Estimates, from a fitted model

# ML-estimated bulk modulus B [GPa]; ML-estimated formation enthalpy per atom [eV per atom]; ML-estimated thermal conductivity k [W/m·K]
Ge2H6O = 8.6 -0.22 3.86
CsRe2S6 (Fd-3m) = 32.0 -0.67 2.48
GeC = 198 0.12 536
MnS3O8 (Ia-3, cubic) = 26.5 -1.47 2.56
cobalt tantalum oxide (CoTaO4) = 199 -2.32 5.3
ZrWMn intermetallic = 186 -0.13 12.8
Y2HfO5 = 148 -3.93 5.3
SrIn2TeBr2O12 = 46.0 -1.12 1.41
Ge136Se24 = 51 -0.05 4.54
H5SiC3O6 = 14.4 -1.19 2.75
cerium lanthanum oxide (Ce0.6La0.4O1.885) = 167 -3.79 6.9
dysprosium barium aluminum oxide (Dy2BaAl2O7) = 162 -3.66 2.95
cobalt chloride (CoCl3) = 23.1 -0.87 1.89
Mg0.9Mn0.1O2H2 (P-3m1, trigonal) = 43.0 -1.84 8.2
LiCo6P3.4Sb0.6 = 174 -0.56 6.0
GeMgSe3 = 38.3 -0.80 1.84
YbB2Rh2 = 189 -0.70 14.0
dysprosium platinum oxide (Dy4Pt3O12) = 204 -2.44 4.27
CoCl0.95F0.05 = 33.3 -0.73 2.17
Fe2GeN = 161 -0.18 10.4
SeLa2 = 56 -1.41 8.2
zinc nickel fluoride (ZnNiF6) = 37.4 -1.99 3.48
Ti5Sb4O20 = 189 -2.49 8.9
rubidium aluminum fluoride (Rb2AlF5) = 27.7 -3.53 1.59